Predictions of a model fitted to DFT for real and hypothetical materials (not simulated directly).

When tetragonal Al8 Co1 (space group I4/mmm, #139) is calculated with ML-r²SCAN, the wavelength (dip in reflectance) is 520 nm. We ran ML-r²SCAN with HSE06 band edges on the point defect Rh_Mg in cubic Mg1 Rh2 Se4 (space group Fd-3m, #227) (at the chemical potential limit most favorable to the defect) (remark: further charges may be stable) and found that its formation energy with Fermi level at valence band top (charge +2) is 0.04 eV. We ran ML-r²SCAN+rVV10 on trigonal Br6 Li1 Na1 Re1 (space group P-31c, #163) and found that its minimum lattice thermal conductivity is 0.339 W/(m K). We ran ML-r²SCAN on tetragonal As10 Au3 Cs6 Cu2 Pt2 Ta3 (space group P-4m2, #115) and found that its density is 7.11 g/cm³. We ran ML-r²SCAN on tetragonal Pd12 Sb1 Y3 (space group P4/mmm, #123) and found that its states at Fermi level with spin-orbit coupling is 0.277 per eV per atom. We ran ML-r²SCAN on TlAg(BF4)2 (space group R-3) and found that its electron mass (along c) is 0.74 m_e. We ran ML-r²SCAN on orthorhombic Ir2 V1 W1 (space group Cmmm, #65) and found that its hydrostatic bulk modulus is 317 GPa. When monoclinic In3 La2 Pd2 (space group C2/m, #12) is calculated with ML-r²SCAN, the lowest plasma frequency is 3.23 eV.